ML estimates for possibly hypothetical materials (not simulated directly):

C₄HfN₁₄UZr₁₈ (Pmma, No. 51) / ML-r2SCAN meta-GGA / modulus of rigidity (G) 156 GPa
CaHgIrSi2 (I-4m2) / ML-r2SCAN meta-GGA / modulus of rigidity (G) 41.3 GPa
ClHoO₃Ti (C2/m, No. 12) / ML-r2SCAN+rVV10 / modulus of rigidity (G) 45.8 GPa
GePrSi (C2/m, No. 12) / ML-r2SCAN meta-GGA / modulus of rigidity (G) 34.4 GPa
BaCuS₄SbSi (I-4, No. 82) / ML-r2SCAN+rVV10 / modulus of rigidity (G) 17.6 GPa
Al₉Fe₇Pt₃Sn₆Sr (Pmmm, No. 47) / ML-r2SCAN meta-GGA / modulus of rigidity (G) 60 GPa
CsSi₂Te₃ (R3m, No. 160) / ML-DFT (PBEsol) / modulus of rigidity (G) 7.2 GPa
HfOs₂ Laves phase / ML-r2SCAN meta-GGA / modulus of rigidity (G) 91 GPa
Be₄Cu₃O₁₁Zn₂Zr (P-1, No. 2) / ML-r2SCAN+U / modulus of rigidity (G) 69 GPa
S₆Sb₃Sc (Cmc2₁, No. 36) / ML-r2SCAN meta-GGA / modulus of rigidity (G) 11.5 GPa
Ag₇F₁₄InIr₄O₆ (Cm, No. 8) / ML-r2SCAN meta-GGA / modulus of rigidity (G) 19.3 GPa
CaEuRh₂Sb₂ (Pmm2, No. 25) / ML-r2SCAN meta-GGA / modulus of rigidity (G) 33.2 GPa
Ce2MnPd4Ga3 (P-4m2) / ML-r2SCAN meta-GGA / modulus of rigidity (G) 21.2 GPa
Co₄Si₇Zr₄ (I4/mmm, No. 139) / ML-r2SCAN meta-GGA / modulus of rigidity (G) 126 GPa
Al₁₂Na₉O₃₆Sr₇ (C2/m, No. 12) / ML-r2SCAN meta-GGA / modulus of rigidity (G) 43.3 GPa
O₁₁Sb₂W₂ (R32, No. 155) / ML-r2SCAN meta-GGA / modulus of rigidity (G) 35.5 GPa